Estimates for ideal, clean interfaces

film of CuZn(110) on Ru-terminated RuSi(111) (caesium chloride type) by estimated r2SCAN+rVV10 (remark: this method has passed no lab check, and failed one on pairs that react) => W_sep 3.01 J/m^2
BiF3(100) [Pnma] on top of CdS(11-20) [P6_3mc] by estimated r2SCAN+rVV10 => W_sep 0.49 J/m^2
HfN(100) [Fm-3m] on top of Ta(110) [Im-3m] by estimated r2SCAN+rVV10 => W_sep 3.01 J/m^2
LuMg(100) [Pm-3m] on top of YAg(111) [Pm-3m] by estimated r2SCAN+rVV10 => W_sep 2.37 J/m^2